Machine-learning estimates, not calculations

Sc(0001)/monazite-structured LaPO<sub>4</sub>(010) stack by ML-estimated r2SCAN+rVV10 (remark: this method failed a lab check: a work of adhesion's change between two substrates) -> work of separation 1.11 J/m2
I-42d CuInSe<sub>2</sub>(110) with a P6/mmm ZrB<sub>2</sub>(0001) overlayer by ML-estimated r2SCAN+rVV10 (remark: this method failed a lab check: work of separation) -> work of separation 2.71 J/m2
Fd-3m YIr<sub>2</sub>(110) with a Fm-3m CoSi<sub>2</sub>(110) overlayer by ML-estimated r2SCAN+rVV10 -> work of separation 4.5 J/m2
Aea2 Si<sub>2</sub>CN<sub>4</sub>(100) with a P4/mmm CuAu(101) overlayer by ML-estimated r2SCAN+rVV10 (remark: this method failed a lab check: work of separation) -> work of separation 1.26 J/m2